Estimated by a model fitted to DFT

With ML-r²SCAN+rVV10, we obtain for tetragonal Ti4O5(100) on antiperovskite Ti3InN(100) a work of separation per unit area of 2.99 J m-2.
Calculations on CuAu(101) on IrSi(011) (MnP structure) with ML-r²SCAN+rVV10 (remark: this method has passed no lab check, and failed one on pairs that react) yield an interface separation energy of 2.57 J m-2.
Calculations on Fd-3m Bi2Ru2O7(100) on Immm Nb3B4(001) with ML-r²SCAN+rVV10 yield a work of separation per unit area of 3.97 J m-2.
Calculations on orthorhombic SrNbO3(010) on hexagonal Cd(10-10) with ML-r²SCAN+rVV10 yield a work of separation per unit area of 1.14 J m-2.
With ML-r²SCAN+rVV10, we obtain for rhombohedral RbErO2(0001) on hexagonal K3P(10-10) a work of separation per unit area of 0.49 J m-2.
With ML-r²SCAN+rVV10, we obtain for rhombohedral Ni3Se2(01-12) on cubic CoGa(110) a work of separation per unit area of 1.61 J m-2.
Calculations on C2/m MnPS3(001) on P42/ncm AuI(001) with ML-r²SCAN+rVV10 yield a work of separation per unit area of 0.22 J m-2.
With ML-r²SCAN+rVV10, we obtain for cubic YB6(111) on cubic MgRh2O4(111) (remark: this method failed a lab check: work of separation) a work of separation per unit area of 2.58 J m-2.
With ML-r²SCAN+rVV10, we obtain for Fm-3m Pd(111) on P-62m Pd2Ge(10-10) a work of separation per unit area of 3.32 J m-2.
Calculations on orthorhombic Sc2Te3(001) on fluorite ThO2(110) with ML-r²SCAN+rVV10 yield a work of separation per unit area of 0.95 J m-2.
With ML-r²SCAN+rVV10, we obtain for Fm-3m Cu(111) on I-4 Ti3Ge(101) a work of separation per unit area of 3.17 J m-2.
With ML-r²SCAN+rVV10, we obtain for tetragonal YSi2(001) on cubic ScPdSb(100) (remark: this method failed a lab check: work of separation) a work of separation per unit area of 1.96 J m-2.
Calculations on orthorhombic CrB(111) on trigonal La2O2S(01-11) with ML-r²SCAN+rVV10 (remark: this method failed a lab check: work of separation) yield a work of separation per unit area of 1.53 J m-2.
With ML-r²SCAN+rVV10, we obtain for monoclinic TiO(20-1) on tetragonal PaAs2(001) a work of separation per unit area of 1.73 J m-2.
With ML-r²SCAN+rVV10, we obtain for cubic V3Ge(110) on cubic HoTl(111) a work of separation per unit area of 3.24 J m-2.
With ML-r²SCAN+rVV10, we obtain for hexagonal MoS2(0001) on hexagonal Na3Sb(0001) a work of separation per unit area of 0.48 J m-2.